Estimates, from a fitted model

For each compound: ML-estimated band gap E_g [eV]; ML-estimated bulk modulus B [GPa]; ML-estimated mean atomic volume [Å³]
Ge₀.₂₅Si₀.₇₅Cl = 2.32 16.2 26.4
Al4Si0.45C2.55 = 2.10 161 11.96
P321 Ga₀.₆Al₁.₄Ge₄Pb₃O₁₄ = 3.99 83 13.67
YRhO₃ = 1.83 195 11.33
C2/m V6Cu5Te6 = 0.60 65 18.80
As₂FeS₄ = 1.22 31.1 20.5
Na₂NiSn₃S₈ = 1.53 35.0 22.6
Ti₀.₇₅V₂.₂₅O₅ = 0.43 176 10.32
BaBiS3 = 1.27 41.2 27.4
P-3m1 RbAs₃S₂O₁₂ = 4.89 25.6 14.78
Tl₀.₉In₀.₉₄Sn₀.₀₆Se₂ = 1.54 24.6 28.0
CoAs₂WO₇ = 2.42 65 13.10
Cd₀.₇₄Mg₀.₂₆Ga₂Se₄ = 2.48 42.2 25.4
InAs₀.₄₈Sb₀.₅₂ = 0.12 53 30.9
In₂Ge₂N₀.₀₇O₆.₉₃ = 4.12 154 12.63
Sr(CdN)₂ = 1.02 98 16.16
Nb2Se2O7 = 3.14 57 14.30
Nb₃BiCl₁₈ = 2.53 12.3 27.6
Na0.9K0.1IrO2 = 1.77 131 11.37
Mg₀.₉₇Ga₁.₈₆₁₂Fe₀.₁₁₈₈O₄ = 4.34 187 10.28
P-1 RbNaS2H4N2O6 = 6.29 22.8 12.31
Cd0.54Mg0.46Te = 2.36 39.1 33.2
La₂Ga₀.₃₃SbO₄.₉₅S₀.₀₅ = 3.37 90 16.52
P₀.₀₁As₀.₉₉F₃ = 6.13 9.1 16.35
C2/m CuCl₀.₅Br₁.₅ = 1.74 13.6 25.0
LiMgN₀.₉₈C₀.₀₂ = 3.15 100 10.33
Zn₀.₅₅Ga₀.₁Sb₀.₄₅S₀.₉ = 1.70 48.7 22.9
P-3m1 Mg₃Sb₀.₈Bi₁.₂ = 0.17 40.5 27.0
P3₂21 BaCu₂SnO₄ = 1.95 75 15.68
R-3 SrSn(LaO₃)₂ = 4.46 123 15.20
Ta0.3Ti0.5N0.5O1.7 = 2.57 105 12.63
NaHf2TiTl3Se8 = 0.93 33.7 26.1